Output of a DFT surrogate for materials that may not exist (not simulated directly)

With ML-r²SCAN with HSE06's shift, we obtain for amorphous (GeO₂)₀.₈₇(Al₂O₃)₀.₁₃ (remark: a learned potential made the glass; this method failed a lab check) an estimated Tauc gap of 4.61 eV.

Calculations on amorphous (SiO₂)₀.₆₁₁(ZnO)₀.₂₇₈(Y₂O₃)₀.₁₁₁ with ML-r²SCAN with HSE06's shift (remark: a learned potential made the glass; this method failed a lab check) yield an estimated Tauc gap of 5.29 eV.